Estimates for ideal, clean interfaces

## hexagonal Ti(10-10) on orthorhombic AlTaO4(010)
ML-r²SCAN+rVV10 results
remark: this method failed a lab check: work of separation
work per unit area to separate the interface into two free surfaces: 2.83 J/m²